Calculated results with some random noise added

Within approximate HSE06, Ti at a site normally held by Hf and substitutional Sc on the Hf site on neighbouring sites in HfZrO4 [Pc] (an ordered alloy) is found to have an association energy for Sc_Hf(-1) + Ti_Hf(-1) → Sc_Hf–Ti_Hf(-2) of 0.21 eV. A nearest-neighbor pair of a F_O substitution and B replacing a Si atom in α-quartz SiO2 was studied in approximate HSE06 (remark: B_Si–F_O(-2) has rearranged away from the named sites), where its 0/-2 thermodynamic level (from VBM) equals 7.29 eV. N on the O site paired with Si on the In site in bixbyite In2O3 was studied in approximate HSE06, where its stabilization energy of the pair in N_O(-1) + Si_In(+1) → N_O–Si_In(0) equals 0.79 eV. The 1NN complex of Si at a site normally held by C with a single Sc atom replacing Si in 4H-SiC was studied in approximate HSE06, where its complex binding energy, Sc_Si(-1) + Si_C(0) → Sc_Si–Si_C(-1) equals -0.26 eV. Within approximate HSE06, P on In's site next to P on In's site in zinc-blende InP is found to have a binding energy with pair and constituents neutral of 0.43 eV. Ge on Al's site next to La on Al's site in α-Al2O3 was studied in approximate HSE06, where its complex binding energy, Ge_Al(+1) + La_Al(+2) → Ge_Al–La_Al(+3) equals -0.02 eV. Within approximate HSE06, a complex of the Al-on-Hf substitution and one Y atom in place of a host Hf atom at nearest-neighbour separation in o-HfO2 [Pca21] (remark: the host may rearrange around Al_Hf–Y_Hf(+2); the host may rearrange around Al_Hf–Y_Hf(+1)) is found to have a +2/+1 thermodynamic level (from VBM) of 0.75 eV. A nearest-neighbor pair of a Sr_Zr substitution and Si at a Zr site in monoclinic ZrO2 was studied in approximate HSE06 (remark: the host may rearrange around Si_Zr–Sr_Zr(0); the host may rearrange around Sr_Zr(0)), where its binding energy (attraction positive) for Si_Zr(0) + Sr_Zr(0) → Si_Zr–Sr_Zr(0) equals 1.57 eV. Within approximate HSE06, As on Si's site next to interstitial O in zinc-blende SiGe (an ordered alloy) (remark: As_Si–O_i(+1) can rearrange into a lower defect) is found to have a E_B (neutral) of 0.38 eV. A complex of N at a site normally held by O and the Zn-on-Ga substitution at nearest-neighbour separation in β-Ga2O3 was studied in approximate HSE06, where its charge-conserving binding energy for N_O(+1) + Zn_Ga(-1) → N_O–Zn_Ga(0) equals 0.57 eV. Pt at a site normally held by Si as a nearest neighbour of interstitial Na in diamond cubic Si [Fd-3m] was studied in approximate HSE06, where its binding energy (positive if they attract) (between neutral defects) equals 0.7 eV. Interstitial Ni [0] in Ge [Fd-3m] (diamond-cubic) was studied in approximate r2SCAN, where its kinetic barrier to long-range diffusion (in all three dimensions) equals 0.71 eV. Mg substituting for Ga paired with one Mg atom in place of a host Ga atom at nearest-neighbour distance in wurtzite GaN [P63mc] was studied in approximate HSE06, where its binding energy associated with Mg_Ga(-1) + Mg_Ga(0) → Mg_Ga–Mg_Ga(-1) equals -0.03 eV. Within approximate HSE06, a nearest-neighbor pair of a Ga atom occupying an As site and C at an As site in zinc-blende GaAs [F-43m] is found to have a (0/-1) level measured from the valence band maximum of 0.54 eV. Within approximate HSE06, Ag on Zn's site in B4 ZnO is found to have a thermodynamic +1/0 level above the valence band of 0.17 eV. Co migration by the vacancy mechanism in Ru [P63/mmc] (hcp, on Ru's site, paired with a vacancy of Ru) was studied in approximate r2SCAN, where its rate-limiting migration barrier (in all three dimensions) equals 2.61 eV. Beryllium on the boron site next to a missing nitrogen atom in cubic BN was studied in approximate HSE06 (remark: Be_B–v_N(-2) has rearranged away from the named sites), where its (-1/-2) level measured from the valence band maximum equals 5.53 eV.